Surrogate-model predictions

Formula  Functional  Remark  Work of separation [J/m²]
Al(111) on α-cristobalite-type SiO<sub>2</sub>(111)  ML-predicted r2SCAN+rVV10  this method failed a lab check: a work of adhesion's change between two substrates  0.8
hexagonal LaCu<sub>2</sub>(10-11) on a cubic CsPbCl<sub>3</sub>(110) substrate  ML-predicted r2SCAN+rVV10  this method failed a lab check: work of separation  0.9
C2/m Ni3Sn4(100) on R-3c Ti2O3(01-12)  ML-predicted r2SCAN+rVV10  -  1.8
3C-Ag(100) on a ζ-Fe2N-type W<sub>2</sub>C(010) substrate  ML-predicted r2SCAN+rVV10  -  2.7